# Values estimated by a neural network for known or invented materials (not calculations)

compound; space group; method; remark; result
K3Cu3Sb2 (potassium copper antimonide); R-3m; ML-r2SCAN; -; optical anisotropy Δn 0.273
Sr2MgBr6; C2/m; ML-r²SCAN+rVV10; -; ΔE(VB1–VB2) 0.150 eV
CsYS2 (cesium yttrium sulfide); R-3m; ML-r²SCAN+rVV10 and r²SCAN; -; Eb (hole polaron) 87 meV
Y2ScInSe6 (yttrium scandium indium selenide); P3m1; ML-r2SCAN; -; mh* (DOS) 1.82 mₑ
ScRhFe2; I4/mmm; ML-r2SCAN; -; elastic anisotropy index Aᵁ 0.92
ZrW4Ir intermetallic; F-43m; ML-r2SCAN; -; degree of spin polarization of the current -4 %
Sm3MnAsS7; P63; ML-r2SCAN; -; average speed of sound 2.77 km s⁻¹
BaYAu2Sn2 intermetallic; P-3m1; ML-r2SCAN; -; average speed of sound 2.10 km s⁻¹
La3YAl6Zn3Ir8; I4mm; ML-r2SCAN; -; stiffness coefficient c12 96 GPa
BaNb4O6 (001) [P4/mmm] deposited on TiS2 (0001) [P-3m1]; -; ML-r²SCAN+rVV10 with HSE06 band edges; this method failed a lab check; ΦBp 0.44 eV
Zn2ZrF8; P42/mmc; ML-r²SCAN+U shifted to the HSE06 gap; -; n at 589 nm 1.52
CaZr4O9 (calcium zirconium oxide); C2/m; ML-r2SCAN; -; n-type DOS effective mass 2.14 mₑ